compound & theory & remark & valence band lineup (film measured from the substrate) [eV] \\
\hline
CsN$_{3}$(110) (I4/mcm)/Ag$_{2}$SO$_{4}$(001) (Fddd) junction & ML-r2SCAN+rVV10 with HSE06 band edges & - & 0.64 \\
NdOBr(001) (P4/nmm)/Si(110) (Fd$\bar{3}$m) junction, fit 4 & ML-r2SCAN+rVV10 with HSE06 band edges & 4f levels left out & -2.47 \\
BaTe(100) (Fm$\bar{3}$m)/RbSrF$_{3}$(100) (Pm$\bar{3}$m) junction & ML-r2SCAN+rVV10 with HSE06 band edges & - & 5.01 \\
Ca$_{5}$P$_{3}$O$_{12}$F(10$\bar{1}$1) (P6$_{3}$/m)/Te$_{2}$O$_{5}$(001) (P2$_{1}$) junction & ML-r2SCAN+rVV10 with HSE06 band edges & - & 0.20 \\
NdPO$_{4}$(010) (P2$_{1}$/c)/Rb$_{2}$CaH$_{4}$(001) (I4/mmm) junction, fit 2 & ML-r2SCAN+rVV10 with HSE06 band edges & 4f levels left out & -2.28 \\
GeO$_{2}$(100) (P4$_{2}$/mnm)/SiGe(110) (F$\bar{4}$3m) junction, fit 2 & ML-r2SCAN+rVV10 with HSE06 band edges & - & -3.48 \\
P-3m1 BaMg2Sb2(0001) on Fm-3m KI(110) & ML-r2SCAN+rVV10 with HSE06 band edges & - & 2.60 \\
KCuO$_{2}$(010) (Cmcm)/Cu$_{2}$O(110) (Pn$\bar{3}$m) junction & ML-r2SCAN+rVV10 with HSE06 band edges & - & -1.80 \\
GaSe(0001) (P$\bar{6}$m2)/SrSb$_{2}$O$_{6}$(11$\bar{2}$0) (P$\bar{3}$1m) junction & ML-r2SCAN+rVV10 with HSE06 band edges & - & 3.14 \\
Fm-3m BaS(100) on F-43m InP(111)B & ML-r2SCAN+rVV10 with HSE06 band edges & - & -1.19 \\
BaZnF$_{4}$(010) (Cmc2$_{1}$)/Si(110) (Fd$\bar{3}$m) junction, fit 4 & ML-r2SCAN+rVV10 with HSE06 band edges & - & -5.24 \\
C(100) (Fd$\bar{3}$m)/Cu$_{2}$ZnSnS$_{4}$(100) (I$\bar{4}$) junction & ML-r2SCAN+rVV10 with HSE06 band edges & - & -0.72 \\